A machine-learned model estimated all of the following values to approximate the stated functional; they are not calculations or measurements. Some random noise has been added.

We report the ML-estimated DFT-HSE06 association energy (positive = bound) for neutral defects for a pair made of Si-site Sr and an interstitial Sc atom in zinc-blende Si0.5Ge0.5 (long-range-ordered alloy) as 3.0 eV.
With the ML-estimated DFT-HSE06 functional, the cluster binding energy (isolated neutral vacancy and dopants minus the neutral cluster) for the Be2TeV complex in diamond cubic elemental silicon works out to 6.2 eV.
Question: For interstitial vanadium adjacent to F incorporated on the Si sublattice in zinc-blende SiGe (an ordered alloy), what is the binding energy Eb (> 0 is attractive) for neutral defects in ML-estimated DFT-HSE06? Answer: about 2.35 eV.
For the Al-N pair ($\mathrm{Al_{Si}}$–$\mathrm{N_{Si}}$) in zinc blende Si$_{0.5}$Ge$_{0.5}$ (F-43m, compositionally ordered alloy), we find the ML-estimated DFT-HSE06 binding energy (positive if they attract) (between neutral defects) to be about 1.49 eV.
The ML-estimated DFT-HSE06 functional places the binding energy E_b for neutral pair from neutral constituents (isolated defects minus complex) for interstitial Au next to interstitial Hf in diamond cubic Si (Fd-3m) at 1.7 eV.
The ML-estimated DFT-HSE06 result for the complex binding energy (neutral pair from neutral constituents, isolated defects minus complex) of a complex of platinum in an interstitial position and scandium in an interstitial position in diamond cubic elemental silicon (Fd$\bar{3}$m) is about 1.02 eV.
In the ML-estimated DFT-HSE06 description of the Pt_i defect added to the InV complex in Si-I, the incremental binding energy (separate cluster and interstitial minus the combined complex, all neutral) is 3.9 eV.
The binding energy (positive if they attract) (between neutral defects) obtained with ML-estimated DFT-HSE06 for a ruthenium–silver defect pair (Ru<sub>i</sub>–Ag<sub>i</sub>) in α-germanium is about 0.9 eV.
With ML-estimated DFT-HSE06, the binding energy (positive if they attract) (between neutral defects) for an Ag interstitial defect next to a substitutional Cd dopant in diamond-cubic Ge (Fd-3m) is about 2.0 eV.
For a defect pair of an interstitial titanium atom and an interstitial copper atom in α-germanium, we find the ML-estimated DFT-HSE06 pairing energy (positive if bound) for neutral defects to be about 1.0 eV.
ML-estimated DFT-HSE06 predicts the binding energy (positive if they attract) (between neutral defects) for the complex formed by substitutional Ba and substitutional Mo (BaGe–MoGe) in Ge to be 1.5 eV.
The ML-estimated DFT-HSE06 binding energy (positive if they attract) (between neutral defects) for a Cr interstitial neighboring a Pd interstitial (Cr<sub>i</sub>–Pd<sub>i</sub>) in diamond-cubic Ge is 0.76 eV.
